Surrogate-model predictions

We ran ML-estimated r2SCAN+rVV10 on I4/mmm TiH2(101)/R-3m PtCoO2(01-12) and found that its work of separation per unit area is 2.84 J m-2.
When R-3m PdCoO2(0001)/R-3c Al2O3(0001) is calculated with ML-estimated r2SCAN+rVV10 (remark: this method failed a lab check: work of separation), the work of separation per unit area is 2.4 J m-2.
When P2/c InTaO4(010)/F-43m LiZnN(110) is calculated with ML-estimated r2SCAN+rVV10, the work of separation per unit area is 1.51 J m-2.
When Pm-3m HoHg(110)/R-3c NaNO3(11-20) is calculated with ML-estimated r2SCAN+rVV10 (remark: this method failed a lab check: work of separation), the work of separation per unit area is 1.76 J m-2.
When Fm-3m Pt(111)/Fd-3m PrPt2(111) is calculated with ML-estimated r2SCAN+rVV10, the work of separation per unit area is 4.25 J m-2.
We ran ML-estimated r2SCAN+rVV10 on Pm-3m Ni3Ge(110)/Cmcm NaAlF4(010) (remark: this method failed a lab check: work of separation) and found that its work of separation per unit area is 0.88 J m-2.
When C2/c Nb2O5(100) on R-3m Bi2GeTe4(0001) is calculated with ML-estimated r2SCAN+rVV10, the work of separation per unit area is 0.28 J m-2.
We ran ML-estimated r2SCAN+rVV10 on P63/mmc Cd(10-11)/Fm-3m K2S(111) (remark: this method failed a lab check: work of separation) and found that its work of separation per unit area is 0.46 J m-2.
We ran ML-estimated r2SCAN+rVV10 on Fm-3m Al(110) on Pnnm InS(010) (remark: this method failed a lab check: work of separation) and found that its work of separation per unit area is 1.22 J m-2.
When P4/mmm MnGa(001)/P21/m PbTi3O7(001) is calculated with ML-estimated r2SCAN+rVV10 (remark: this method failed a lab check: work of separation), the work of separation per unit area is 2.04 J m-2.
We ran ML-estimated r2SCAN+rVV10 on I41md TaP(101)/Pnma LaYO3(100) (remark: this method failed a lab check: work of separation) and found that its work of separation per unit area is 2.1 J m-2.
We ran ML-estimated r2SCAN+rVV10 on P63/mmc Os(10-10)/P63/mcm Y5Ge3(10-10) and found that its work of separation per unit area is 4.22 J m-2.
When P4/mbm V3B2(100)/Pm-3m NiAl(110) is calculated with ML-estimated r2SCAN+rVV10, the work of separation per unit area is 3.92 J m-2.
We ran ML-estimated r2SCAN+rVV10 on R-3m Ti5Al2C3(0001)/R-3m HgIn(10-14) and found that its work of separation per unit area is 2.78 J m-2.
When R-3m Tl2O(0001)/P63mc InN(0001)A is calculated with ML-estimated r2SCAN+rVV10, the work of separation per unit area is 1.2 J m-2.
When R32 Ga7Te10(01-12)/Pn-3m Cu2O(110) is calculated with ML-estimated r2SCAN+rVV10, the work of separation per unit area is 1.06 J m-2.
We ran ML-estimated r2SCAN+rVV10 on Cmcm VB(010)/Pnma YAlO3(100) (remark: this method failed a lab check: work of separation) and found that its work of separation per unit area is 2.51 J m-2.
We ran ML-estimated r2SCAN+rVV10 on C2/m Ni3Sn4(001)/R-3m PtCoO2(0001) and found that its work of separation per unit area is 4.43 J m-2.
When Cd(0001) on Pd2Si(0001) (Fe2P structure) is calculated with ML-estimated r2SCAN+rVV10 (remark: this method has passed no lab check, and failed one on pairs that react), the interface separation energy is 2.07 J m-2.
When Fd-3m SrPd2(111) on Fm-3m Pt(111) is calculated with ML-estimated r2SCAN+rVV10, the work of separation per unit area is 2.96 J m-2.
We ran ML-estimated r2SCAN+rVV10 on P3121 GaAsO4(0001)/R-3m YOF(0001) and found that its work of separation per unit area is 0.92 J m-2.
When Pm-3m VTc(111)/I4/mmm Ba2ZrS4(001) is calculated with ML-estimated r2SCAN+rVV10 (remark: this method failed a lab check: work of separation), the work of separation per unit area is 1.74 J m-2.
We ran ML-estimated r2SCAN+rVV10 on Pnma MoGe2(001)/I4/mmm In(110) and found that its work of separation per unit area is 2.34 J m-2.
We ran ML-estimated r2SCAN+rVV10 on Fm-3m Li2Te(111)/I4/mmm Ba2ZnN2(101) and found that its work of separation per unit area is 0.76 J m-2.
We ran ML-estimated r2SCAN+rVV10 on Pm-3m PdCu3(100)/R-3m Sb2Te3(0001) (remark: this method failed a lab check: work of separation) and found that its work of separation per unit area is 1.36 J m-2.
When Cmcm La3TaO7(001)/Fm-3m CaF2(110) is calculated with ML-estimated r2SCAN+rVV10, the work of separation per unit area is 1.75 J m-2.
When Fd-3m PrMg2(110)/Pnma Co2Si(101) is calculated with ML-estimated r2SCAN+rVV10, the work of separation per unit area is 3.44 J m-2.
We ran ML-estimated r2SCAN+rVV10 on I-42d ZnCN2(100) on P6322 BaAl2O4(0001) and found that its work of separation per unit area is 1.42 J m-2.
We ran ML-estimated r2SCAN+rVV10 on F-43m AlSb(111)B on P63/mmc WS2(0001) and found that its work of separation per unit area is 0.32 J m-2.
When P4/mbm Hf3Si2(111)/Im-3m W(110) is calculated with ML-estimated r2SCAN+rVV10, the work of separation per unit area is 4.71 J m-2.
When P4/nmm InBi(001)/P4/nmm Ta2Se(001) is calculated with ML-estimated r2SCAN+rVV10, the work of separation per unit area is 0.43 J m-2.
We ran ML-estimated r2SCAN+rVV10 on P63/mmc Ti3Al(10-10)/Fm-3m Ac(111) and found that its work of separation per unit area is 2.4 J m-2.